Neural-network predictions for materials that may not exist (not first-principles results).

Crystal & Space group & Functional & Energy at which direct absorption first reaches 1 per micrometre [eV] \\
\hline
C14H10CdN6As2 & P-1 & ML-r2SCAN+rVV10 shifted to the HSE06 gap & 3.33 \\
tetragonal Li$_3$Br$_2$F & No. 139 & ML-r2SCAN shifted to the HSE06 gap & 6.57 \\